README: all listed values are machine-learned estimates of what the stated method would give and should not be cited as calculations or measurements. Some random noise has been added.

The predicted Eb (neutral pair from neutral constituents, energy released on pairing) for Ni_W-Znᵢ in 2H-tungsten disulphide, using ML-predicted hybrid DFT (HSE06), is 1.92 eV.
In ML-predicted hybrid DFT (HSE06), the binding energy (positive if they attract) (between neutral defects) associated with the Ta_Si-Fe_i associate in zincblende Si0.5Ge0.5 (F-43m, modeled as an ordered alloy) is 2.13 eV.
Evaluating the E_b (neutral pair from neutral constituents, positive if bound) for a substitutional molybdenum impurity adjacent to a hafnium interstitial in Ge (germanium) with ML-predicted hybrid DFT (HSE06) gives about 2.12 eV.
What does ML-predicted hybrid DFT (HSE06) give for the binding energy Eb (energy cost of separating the pair) for neutral defects of the complex formed by a substitutional In impurity at the Ge site and interstitial Ag (In_Ge–Ag_i) in zinc-blende Si0.5Ge0.5 (ordered alloy)? 1.47 eV.
Based on ML-predicted hybrid DFT (HSE06), the binding energy (positive if they attract) (between neutral defects) for the Fe-Ti pair (Fe_i–Ti_B) in h-boron nitride is estimated at about 2.0 eV.
If you need the total binding energy for the PCV complex in diamond cubic silicon (Fd$\bar{3}$m, cubic) (remark: all defects neutral), ML-predicted hybrid DFT (HSE06) gives about 2.6 eV.
Method: ML-predicted DFT (r2SCAN); property: work of separation (relaxed, with the impurity staying on whichever surface gives the lower energy); structure: the tungsten (110)/S-ended Ti$_2$SC (0001) junction incorporating 1.0e15 C atoms per square centimetre (remark: not checked against measurements); value: 0.7 J m-2.
Q: What is the ML-predicted hybrid DFT (HSE06) binding energy (positive if they attract) (between neutral defects) for Te on P's site next to interstitial H in zinc-blende GaP (F-43m)? A: 0.3 eV.
In this work, the relaxed separation work (lower of the values for leaving the impurity on the film or on the substrate) for the copper (111)/tantalum(V) nitride (011) boundary decorated with 0.56 ML of Cl (remark: this method failed its lab check) at the ML-predicted r2SCAN+rVV10 level is about 0.48 J m-2.
If you need the binding energy of the complex (positive if bound) for neutral defects for an Al interstitial defect adjacent to Sb replacing O in disilicon dinitride oxide (Cmc21), ML-predicted hybrid DFT (HSE06) gives 4.1 eV.
The ML-predicted DFT (r2SCAN) data give the segregation energy (dopant energy at the best interface site minus that inside the semiconductor) for an extra B atom between lattice sites located at the silicon (110)/La$_2$Ni$_3$ boundary (remark: an idealized interface) as about -3.7 eV.
Evaluating the relaxed work of adhesion for the gold (001)/Si-ended cobalt monosilicide (111) junction incorporating Mn at a coverage of 0.88 ML (remark: this method has passed no lab check, and failed one on pairs that react) with ML-predicted r2SCAN+rVV10 gives 3.24 J m-2.
ML-predicted hybrid DFT (HSE06) pair binding energy (neutral pair from neutral constituents, energy cost of separating the pair) for the zinc-sodium pair (Zn_i–Na_i) in rutile SnO2: 0.71 eV.
The ML-predicted DFT (r2SCAN) prediction for the interface segregation energy (referenced to the dopant inside the semiconductor, negative if the best interface site attracts it) of In substituting for Ge at the gold (fcc)/germanium (111) interface (remark: an idealized interface) is about -0.62 eV.
Estimated interfacial dopant segregation energy for one Cu atom in an interstitial position at the interface of SiGe (110) with an overlayer of Ir$_2$Si (Co2Si type) (remark: an idealized interface) (ML-predicted DFT (r2SCAN)): about -1.1 eV.
The short answer is that the ML-predicted hybrid DFT (HSE06) binding energy (positive if they attract) (between neutral defects) for a Cu interstitial defect paired with a Ni interstitial defect (Cu_i–Ni_i) in alpha-aluminium oxide is 0.9 eV.
For As-site S neighboring As-site C in cubic BAs (F-43m), we find the ML-predicted hybrid DFT (HSE06) binding energy (positive if they attract) (between neutral defects) to be about 1.9 eV.
According to ML-predicted DFT (r2SCAN), the best-site segregation energy (interface minus semiconductor interior) for one Mn atom in an interstitial position at the interface that silicon (111) forms with TiCu$_2$Al (relaxed from COD 1541231) (remark: an idealized interface) equals about -2.5 eV.
